{"formula": "Li1 S8 Sn4", "sg": "C2/m, No. 12", "case": "(22-3) surface", "xc": "ML-r2SCAN meta-GGA", "surface energy [J/m²]": 0.21}
{"formula": "Zn2Pt3Ir5", "sg": "C2/m", "xc": "ML-r2SCAN meta-GGA", "plasma frequency [eV]": 3.78}
{"formula": "YPd3/Si(111) interface", "xc": "ML-r2SCAN with HSE06 band edges", "remark": "this method failed a lab check", "electron barrier [eV]": 0.58}
{"formula": "As4 Nb1 Y3", "sg": "Pm-3m, No. 221", "case": "(100) surface", "xc": "ML-r2SCAN meta-GGA", "adsorption energy of NH2 by r2SCAN [eV]": -0.43}
{"formula": "TiOs/SiGe(110) interface", "xc": "ML-r2SCAN with HSE06 band edges", "remark": "this method failed a lab check", "electron barrier [eV]": 0.54}
{"formula": "a-Fe-Nb-B (18 at.% Nb and 16 at.% B, balance Fe)", "xc": "ML-r2SCAN meta-GGA", "remark": "a learned potential made the glass", "density [g/cm³]": 7.71}
{"formula": "B1 Cd1 Cl1 Cu2 S3", "sg": "Pmn21, No. 31", "case": "(010) surface", "xc": "ML-r2SCAN meta-GGA", "surface energy [J/m²]": 0.21}
{"formula": "C2 Lu1 Mo1", "sg": "Fd-3m, No. 227", "xc": "ML-r2SCAN meta-GGA", "phonon-limited resistivity at 300 K [μΩ cm]": 112}
{"formula": "Pd4 Rh1 Sb1", "sg": "Cmmm, No. 65", "xc": "ML-r2SCAN meta-GGA", "formation energy [eV per atom]": -0.23}
{"formula": "In2 Pd1 Sc2", "sg": "C2/m, No. 12", "xc": "ML-r2SCAN meta-GGA", "phonon-limited resistivity at 300 K [μΩ cm]": 54}
{"formula": "Ta3Ir2", "sg": "C2/m", "case": "(201) surface", "xc": "ML-r2SCAN meta-GGA", "surface energy [J/m²]": 2.69}
{"formula": "Li1 Na1 Se1", "sg": "Pnma, No. 62", "xc": "ML-HSE06 hybrid DFT", "formation energy [eV per atom]": -1.30}
{"formula": "GePN3", "sg": "P21", "xc": "ML-r2SCAN meta-GGA", "bulk modulus [GPa]": 121}
{"formula": "Ce1 F6 K1 Rb1", "sg": "Pm, No. 6", "xc": "ML-r2SCAN meta-GGA", "formation energy [eV per atom]": -3.65}
{"formula": "Al(111)/ZrO2(110) (polar orthorhombic hafnia type) interface", "xc": "ML-r2SCAN+rVV10 with HSE06 band edges", "electron barrier [eV]": 1.32}
{"formula": "amorphous Fe61Y39 oxynitride with 50% N", "xc": "ML-r2SCAN meta-GGA", "remark": "a learned potential made the glass", "static dielectric constant": 19.3}